Machine-learning estimates, not calculations

Task: estimate the ML-predicted HSE06 result for the B_W-V_Se pair in bulk 2H-WSe2.
Answer: complex binding energy, B_W(-2) + v_Se(0) → B_W–v_Se(-2) 0.64 eV

Task: estimate the ML-HSE06 result for a complex of the Sn_Ga substitutional defect and a single As atom replacing O at nearest-neighbour separation in crystalline InGaZnO4, with Ga and Zn ordered in rows.
Answer: binding energy of the pair in charge state +6 -2.13 eV

Task: estimate the ML-predicted HSE06 result for a nearest-neighbor pair of an extra, interstitial manganese atom and a Pt_C substitution in 4H-SiC in P63mc.
Answer: binding energy for E_F pinned at mid-gap 1.62 eV

Q: What does estimated HSE06 give for carbon substituting for nitrogen paired with substitutional selenium on the nitrogen sublattice in hexagonal BN?
A: The binding energy (positive if they attract) (between neutral defects) is 3.74 eV.

Q: What does surrogate HSE06 give for a single As atom replacing N and one Fe atom in place of a host Al atom on neighbouring sites in wurtzite AlN in P63mc?
A: The fixed-charge binding energy for As_N(+3) + Fe_Al(+1) → As_N–Fe_Al(+4) is 0.92 eV.

Task: estimate the ML-estimated HSE06 result for Ca on Al's site next to S on O's site in α-Al2O3.
Answer: pair binding energy at total charge +4 3.21 eV

Q: What does estimated HSE06 give for one Sb atom in place of a host Ga atom paired with Na at a site normally held by Ga at nearest-neighbour distance in β-Ga2O3 in C2/m?
A: The equilibrium binding energy at the host's own trapped hole's level is 0.12 eV.

Q: What does ML-predicted HSE06 give for the S_O-V_La pair in hexagonal La2O3?
A: The neutral complex dissociation energy is 4.33 eV.

Q: What does ML-HSE06 give for substitutional Li on the Si site next to Y on the Si sublattice in quartz (SiO2) in P3221?
A: The charge-conserving binding energy for Li_Si(+1) + Y_Si(0) → Li_Si–Y_Si(+1) is 3.12 eV.

Q: What does ML-estimated HSE06 give for In replacing a Zr atom next to a H_i interstitial in monoclinic ZrO2 in P21/c?
A: The binding energy evaluated at mid-gap is 0.46 eV.

Q: What does estimated HSE06 give for interstitial H next to a N_i interstitial in ferroelectric orthorhombic HfO2?
A: The energy gain upon H_i(+1) + N_i(-1) → H_i–N_i(0) is 0.75 eV.

Q: What does ML-predicted HSE06 give for a nearest-neighbor pair of Te at a N site and substitutional S on the N sublattice in Si2N2O in Cmc21?
A: The complex binding energy, S_N(-1) + Te_N(-1) → S_N–Te_N(-2) is -0.07 eV.

Task: estimate the surrogate HSE06 result for the Bi_Si-Co_i complex in c-Si.
Answer: binding energy (positive if they attract) (Bi_Si(+1) + Co_i(0) → Bi_Si–Co_i(+1)) -0.03 eV

Task: estimate the surrogate HSE06 result for a nearest-neighbor pair of a titanium atom occupying a gallium site and fluorine at a nitrogen site in wurtzite GaN.
Answer: binding energy when E_F lies at the conduction band's bottom 0.62 eV

Q: What does ML-HSE06 give for Mg on Si's site next to N on Si's site in β-Si3N4?
A: The pair binding energy (Mg_Si(-2) + N_Si(0) → Mg_Si–N_Si(-2)) is 0.92 eV.

Task: estimate the ML-HSE06 result for a Li interstitial beside Sn replacing an In atom in bixbyite In2O3.
Answer: association energy for Sn_In(+1) + Li_i(+1) → Sn_In–Li_i(+2) -0.35 eV

Task: estimate the estimated HSE06 result for a single C atom replacing O as a nearest neighbour of one Na atom in place of a host Hf atom in HfZrO4 in Pc (an ordered alloy).
Answer: binding energy of the complex formed via C_O(+2) + Na_Hf(-3) → C_O–Na_Hf(-1) 1.92 eV

Task: estimate the ML-estimated HSE06 result for a complex of Ge at a site normally held by In and the In vacancy at nearest-neighbour separation in zinc-blende InP in F-43m.
Answer: reaction energy gain for Ge_In(+1) + v_In(-3) → Ge_In–v_In(-2) 0.94 eV

Task: estimate the surrogate HSE06 result for the first-neighbour pair formed by one Ga atom in place of a host As atom and Nb substituting for Ga in zinc-blende GaAs in F-43m.
Answer: binding energy (positive if they attract) (Ga_As(-1) + Nb_Ga(+1) → Ga_As–Nb_Ga(0)) 1.58 eV

Task: estimate the estimated HSE06 result for Si on the Cd site next to a Na atom at an interstitial site in cubic CdTe.
Answer: complex binding energy, Si_Cd(+2) + Na_i(+1) → Si_Cd–Na_i(+3) -0.62 eV

Q: What does ML-estimated HSE06 give for a nearest-neighbor pair of an extra, interstitial Li atom and substitutional Ti on the Ge sublattice in alpha-quartz GeO2 in P3121?
A: The binding energy of the +1 complex is 0.09 eV.

Q: What does surrogate HSE06 give for a single H interstitial as a nearest neighbour of Ta on the Zn sublattice in zincite (ZnO)?
A: The binding energy associated with Ta_Zn(+2) + H_i(+1) → Ta_Zn–H_i(+3) is -0.95 eV.

Task: estimate the ML-HSE06 result for one B atom in place of a host In atom and Zn on the Ga sublattice side by side in In0.5Ga0.5As, with In and Ga in alternate (001) planes (the real alloy is mostly random).
Answer: binding energy of the neutral pair 0.04 eV

Task: estimate the ML-estimated HSE06 result for substitutional Zn on the Al sublattice paired with a N interstitial in zinc-blende AlAs.
Answer: binding energy with pair and constituents neutral 1.09 eV

Q: What does estimated HSE06 give for Fe on C's site next to S on C's site in C in Fd-3m?
A: The binding energy for E_F pinned at the valence band's top is -0.77 eV.

Q: What does ML-predicted HSE06 give for a complex of a Zn_Mg substitution and Zr in place of one Mg atom in rock-salt MgO?
A: The binding energy with pair and constituents neutral is 0.37 eV.

Task: estimate the ML-estimated HSE06 result for aluminum at a titanium site paired with substitutional carbon on the oxygen sublattice in anatase (TiO2).
Answer: binding energy (positive if they attract) (between neutral defects) 3.06 eV

Task: estimate the ML-estimated HSE06 result for vanadium at an interstitial site paired with a tungsten-for-zinc substitution in zinc-blende ZnS in F-43m, cubic.
Answer: binding energy E_b for Fermi level in the middle of the gap (positive if bound) 0.49 eV

Q: What does ML-HSE06 give for Mo on W's site next to interstitial Ni in tungstenite (WS2) in P63/mmc?
A: The binding energy in the neutral charge state is -0.06 eV.

Q: What does surrogate HSE06 give for a complex of phosphorus replacing an antimony atom and an extra, interstitial copper atom in zinc-blende GaSb?
A: The binding energy associated with P_Sb(0) + Cu_i(+1) → P_Sb–Cu_i(+1) is 0.09 eV.

Task: estimate the surrogate HSE06 result for Sn substituting for Zn paired with Be at a site normally held by Zn at nearest-neighbour distance in zinc-blende ZnSe in F-43m.
Answer: Fermi-level-dependent binding energy at the conduction band's bottom 0.25 eV

Q: What does ML-estimated HSE06 give for the Li_B-O_i complex in zinc-blende BAs?
A: The binding energy with the Fermi level at mid-gap is 0.64 eV.